Estimates, from a fitted model

For each compound: ML-estimated volume per atom [Å³]; ML-estimated formation enthalpy [eV/atom]; ML-estimated Debye temperature Θ_D [K]
Y2ZnO4 (yttrium zinc oxide), 14.17, -3.3, 463
SrDy2CoS5, 21.3, -1.9, 280
GaSnMoRu6 intermetallic, 14.51, -0.08, 353
NaTePt, 23.7, -0.59, 169
Tb6OsI10 (terbium osmium iodide), 37.2, -1.4, 132
Cu2Cl (copper chloride), 17.34, -0.42, 212
Ni5InAs (nickel indium arsenide), 12.94, -0.23, 339
C6FeLi2MgN6 (#14), 14.19, -0.23, 385
H6Mn3O10Si2 (#9), 9.73, -2.0, 504
AuFeNTi, 12.20, -0.69, 334
Al0.5Ir0.5Se (aluminum iridium selenide), 19.89, -0.67, 216
Sr2SmGaTe5 (strontium samarium gallium telluride), 33.0, -1.4, 182
MgSc2Ru, 19.52, -0.41, 338
SrAlFeO4 (strontium aluminum iron oxide), 14.07, -2.8, 442
KAg2NbO4 (potassium silver niobium oxide), 16.01, -1.7, 221
Cu3Fe2O12Si3, 10.56, -2.1, 545
Ce2Sn8Ir intermetallic (#123), 25.4, -0.55, 206
EuNiSb, 22.7, -0.8, 225
CN2Sc, 12.54, -1.0, 503
Sr2.92Ba0.08GeO, 26.0, -1.6, 293
platinum trifluoride (PtF3), 13.13, -1.2, 204
Ba7Co3N9Si, 19.45, -0.79, 258
K3TaCl8 (potassium tantalum chloride) (#139), 27.9, -2.0, 165
FN2S3, 17.49, 0.13, 194